| Crystal | Space group | Functional | Result |
|---|---|---|---|
| SrZn₂Si(10-11) surface | R-3m, #166 | ML-r²SCAN | work function Φ 3.18 eV |
| AlIn4GaN6 | P4mm | ML-r2SCAN+rVV10 | effective hole mass 1.07 m0 |